Machine-learning estimates, not calculations

compound, symmetry, case, theory, remark, result
4H-SiC, P6₃mc, (S_Si + N_Si) complex, ML-estimated hybrid DFT (HSE06), shallow levels aren't counted, (0/-1) defect level above the top of the valence band 2.77 eV
cubic Y2O3, Ia-3, I on O's site next to Nb on Y's site, ML-hybrid DFT (HSE06), shallow levels aren't counted, (+3/+2) defect level above the top of the valence band 3.12 eV
monoclinic HfO₂, -, (In_Hf + As_O) complex, ML-hybrid DFT (HSE06), shallow levels aren't counted, (+4/+2) defect level above the top of the valence band 1.95 eV
α-quartz SiO₂, -, (Cuᵢ + Nb_Si) complex, ML-predicted hybrid DFT (HSE06), shallow levels aren't counted, (+1/0) defect level above the top of the valence band 4.39 eV
α-Al₂O₃, R3̄c, (Clᵢ + Sn_Al) complex, surrogate hybrid DFT (HSE06), shallow levels aren't counted, (0/-2) defect level above the top of the valence band 6.1 eV
c-In₂O₃, -, (Fᵢ + V_O) complex, surrogate hybrid DFT (HSE06), shallow levels aren't counted, (+2/+1) defect level above the top of the valence band 0.15 eV
2H-MoS₂, -, (C_S + Ag_Mo) complex, surrogate hybrid DFT (HSE06), shallow levels aren't counted, (-1/-2) defect level above the top of the valence band 1.03 eV
zinc-blende ZnS, F-43m, interstitial Cr next to interstitial S, ML-hybrid DFT (HSE06), shallow levels aren't counted, (0/-1) defect level above the top of the valence band 3.19 eV
AlN, -, (Coᵢ + Ge_Al) complex, surrogate hybrid DFT (HSE06), shallow levels aren't counted, (+3/+2) defect level above the top of the valence band 0.95 eV
InP, -, (V_P + B_In) complex, ML-estimated hybrid DFT (HSE06), shallow levels aren't counted, (0/-1) defect level above the top of the valence band 1.3 eV
HfZrO₄, Pc, "(Zn_Hf + Sr_Hf) complex, ordered arrangement of the alloy atoms", ML-hybrid DFT (HSE06), shallow levels aren't counted, (0/-1) defect level above the top of the valence band 1.14 eV
bromellite (BeO), -, (Zr_Be + Y_Be) complex, estimated hybrid DFT (HSE06), shallow levels aren't counted, (+1/0) defect level above the top of the valence band 7.47 eV
Si, -, (Pd_Si + As_Si) complex, ML-predicted hybrid DFT (HSE06), shallow levels aren't counted, (+1/0) defect level above the top of the valence band 0.55 eV
monoclinic ZrO2, P21/c, Na on Zr's site next to interstitial Mn, surrogate hybrid DFT (HSE06), shallow levels aren't counted, (0/-1) defect level above the top of the valence band 2.72 eV
ZnO, -, (V_O + C_Zn) complex, estimated hybrid DFT (HSE06), shallow levels aren't counted, (+1/0) defect level above the top of the valence band 2.21 eV
cubic BAs, -, (Mnᵢ + Y_B) complex, estimated hybrid DFT (HSE06), shallow levels aren't counted, (+1/0) defect level above the top of the valence band 1.34 eV
beta-Si₃N₄, P6₃/m, (Mnᵢ + Sn_Si) complex, surrogate hybrid DFT (HSE06), shallow levels aren't counted, (-2/-3) defect level above the top of the valence band 5.63 eV
antiferrodistortive SrTiO₃, -, (Sc_Ti + Cu_Ti) complex, estimated hybrid DFT (HSE06), shallow levels aren't counted, (-1/-2) defect level above the top of the valence band 0.64 eV
2H-WSe₂, -, (Ta_W + Na_W) complex, ML-estimated hybrid DFT (HSE06), shallow levels aren't counted, (+1/0) defect level above the top of the valence band 0.07 eV
h-BN, -, (Niᵢ + Se_N) complex, ML-predicted hybrid DFT (HSE06), shallow levels aren't counted, (+2/+1) defect level above the top of the valence band 1.02 eV
GaN, -, (Cuᵢ + Cd_Ga) complex, surrogate hybrid DFT (HSE06), shallow levels aren't counted, (+1/0) defect level above the top of the valence band 1.15 eV
zinc blende SiGe, -, "(Pt_Ge + B_Si) complex, ordered arrangement of the alloy atoms", ML-hybrid DFT (HSE06), shallow levels aren't counted, (-1/-2) defect level above the top of the valence band 1.07 eV
A-type La₂O₃, -, (Nᵢ + C_O) complex, surrogate hybrid DFT (HSE06), shallow levels aren't counted, (0/-1) defect level above the top of the valence band 3.47 eV
zircon-type HfSiO₄, -, (Ge_Hf + Al_Si) complex, ML-hybrid DFT (HSE06), shallow levels aren't counted, (-1/-3) defect level above the top of the valence band 5.28 eV